Within ML-r2SCAN, ScAs3O9 [Cc] (at 300 K) is found to have a percentage share of four-phonon interactions in the scattering of heat-conducting phonons of 27.5.
BaC$_{2}$O$_{2}$Cl$_{2}$ [R$\bar{3}$c, No. 167] (300 K) was studied in ML-r2SCAN, where its percentage share of four-phonon interactions in the scattering of heat-conducting phonons equals 25.2.
Within ML-r2SCAN, Sr2P2O7 [Pnma] (at 300 K) is found to have a percentage share of four-phonon interactions in the scattering of heat-conducting phonons of 14.2.
K$_{4}$CdSiP$_{3}$ [R$\bar{3}$m, No. 166] (300 K) was studied in ML-r2SCAN+rVV10, where its percentage share of four-phonon interactions in the scattering of heat-conducting phonons equals 9.5.
Within ML-r2SCAN, Mg3Sc8Al12Cu2O34 [P21/m] (at 300 K) is found to have a percentage share of four-phonon interactions in the scattering of heat-conducting phonons of 7.3.
Within ML-r2SCAN, Bi$_{3}$PdO$_{6}$ [R$\bar{3}$, No. 148] (300 K) is found to have a percentage share of four-phonon interactions in the scattering of heat-conducting phonons of 8.7.
Ce$_{3}$P$_{4}$ [I$\bar{4}$3d, No. 220] (300 K) was studied in ML-r2SCAN, where its percentage share of four-phonon interactions in the scattering of heat-conducting phonons equals 3.36.
LaY$_{3}$Te$_{6}$ [P$\bar{4}$, No. 81] (300 K) was studied in ML-r2SCAN+rVV10, where its percentage share of four-phonon interactions in the scattering of heat-conducting phonons equals 5.70.
CaNd$_{2}$Bi$_{6}$O$_{14}$ [C2/m, No. 12] (300 K) was studied in ML-r2SCAN, where its percentage share of four-phonon interactions in the scattering of heat-conducting phonons equals 11.5.
Within ML-r2SCAN+U, NiTeTa$_{4}$O$_{12}$ [Cmmm, No. 65] (300 K) is found to have a percentage share of four-phonon interactions in the scattering of heat-conducting phonons of 9.6.
Within ML-r2SCAN, Na2ZnB6O11 [C2/c, No. 15] (at 300 K) is found to have a percentage share of four-phonon interactions in the scattering of heat-conducting phonons of 29.8.
Within ML-r2SCAN+rVV10, Ag$_{2}$In$_{2}$SeS$_{3}$ [C2, No. 5] (300 K) is found to have a percentage share of four-phonon interactions in the scattering of heat-conducting phonons of 37.3.